# ML-estimated lattice constant a of In0.832Te0.0342Pd0.8218Au0.312 (space group Pm-3m, no. 221): 8.02 angstroms
# ML-estimated lattice constant a of Al0.934Fe0.1544Cr0.0016Co0.91 (space group Pm-3m, no. 221): 2.976 angstroms
# ML-estimated lattice constant a of H8N2O12Se3Zn2 (space group P213, no. 198): 9.39 angstroms
# ML-estimated lattice constant a of C5F11NOSi (space group R-3, no. 148): 11.21 angstroms
# ML-estimated lattice constant a of Cu2HfSi2 (space group P4/nmm, no. 129): 3.863 angstroms
# ML-estimated lattice constant a of As2Ni2Pt (space group P4/nmm, no. 129): 3.485 angstroms
# ML-estimated lattice constant a of Sc0.98Nb0.02B2 (space group P6/mmm, no. 191): 3.259 angstroms